Estimated by a model fitted to DFT

4H-SiC, B_Si-O_Si associate
functional: ML-predicted HSE
remark: shallow levels aren't counted
transition level below conduction band (0/-1): 1.32 eV

rhombohedral perovskite LaAlO₃, Na_Al-Vac_La associate
functional: ML-estimated HSE
remark: shallow levels aren't counted
transition level below conduction band (0/-1): 4.7 eV

wurtzite GaN (P6₃mc), W_Ga-Fᵢ associate
functional: estimated HSE
remark: shallow levels aren't counted
transition level below conduction band (+2/+1): 1.58 eV

monoclinic ZrO₂ (P2₁/c), As_Zr-Vac_O associate
functional: surrogate HSE
remark: shallow levels aren't counted
transition level below conduction band (+1/-1): 1.43 eV

wurtzite AlN (P6₃mc), Li_Al-Liᵢ associate
functional: surrogate HSE
remark: shallow levels aren't counted
transition level below conduction band (+1/0): 5.02 eV

β-Ga₂O₃, C_O-Lu_Ga associate
functional: surrogate HSE
remark: shallow levels aren't counted
transition level below conduction band (+1/0): 1.52 eV

diamond cubic Si, Coᵢ-Cuᵢ associate
functional: ML-predicted HSE
remark: shallow levels aren't counted
transition level below conduction band (+1/0): 0.4 eV

wurtzite ZnO (P63mc), Cu on Zn's site next to Mo on Zn's site
functional: estimated HSE
remark: shallow levels aren't counted
transition level below conduction band (+2/+1): 0.82 eV

C (Fd-3m), Ag on C's site next to Cl on C's site
functional: ML-predicted HSE
remark: shallow levels aren't counted
transition level below conduction band (+1/0): 3.04 eV

zincblende AlAs, Ca_Al-Hᵢ associate
functional: ML-estimated HSE
remark: shallow levels aren't counted
transition level below conduction band (0/-2): 0.44 eV

alpha-quartz SiO2 (P3221), Sr on Si's site next to Zn on Si's site
functional: ML-predicted HSE
remark: shallow levels aren't counted
transition level below conduction band (+1/0): 6.7 eV

cubic CeO₂, N_O-Crᵢ associate
functional: estimated HSE
remark: shallow levels aren't counted
transition level below conduction band (+1/0): 0.65 eV

ferroelectric orthorhombic HfO₂, Y_Hf-Beᵢ associate
functional: estimated HSE
remark: shallow levels aren't counted
transition level below conduction band (+1/-1): 1.59 eV

HfZrO₄ (Pc), Ge_Hf-S_O associate, an ordered alloy
functional: ML-HSE
remark: shallow levels aren't counted
transition level below conduction band (+6/+4): 4.55 eV

c-BAs, Ti_B-Nᵢ associate
functional: ML-estimated HSE
remark: shallow levels aren't counted
transition level below conduction band (+1/0): 1.8 eV